Estimated by a model fitted to DFT

wurtzite ZnO, Ag in place of one Zn atom next to a missing Zn atom | ML-predicted HSE06 | pair binding energy at total charge 0: 0.8 eV
HfZrO4 (space group Pc), K_Hf-Sc_Hf pair, an ordered alloy | estimated HSE06 | binding energy (Fermi level at the conduction band's bottom): -0.34 eV
monoclinic HfO2, Li at an interstitial site next to the C-on-Hf substitution | ML-predicted HSE06 | reaction energy gain for C_Hf(+1) + Li_i(+1) → C_Hf–Li_i(+2): 1.05 eV
α-Al2O3, Sr_Al substitutional defect adjacent to a single O vacancy | ML-predicted HSE06 | energy lowering upon pairing, Sr_Al(-1) + v_O(+1) → Sr_Al–v_O(0): 2.21 eV